These calculated values have been blurred a little, so none is exact

With approximate HSE06, we obtain for the Sn_Si-Cl_i pair in silicon (remark: Sn_Si–Cl_i(+1) is lower with its parts further apart) a stabilization energy of the pair in Sn_Si(0) + Cl_i(+1) → Sn_Si–Cl_i(+1) of -0.43 eV.

Calculations on a nearest-neighbor pair of interstitial oxygen and a zirconium atom occupying a hafnium site in monoclinic HfO2 with approximate HSE06 yield a neutral-state association energy of 0.76 eV.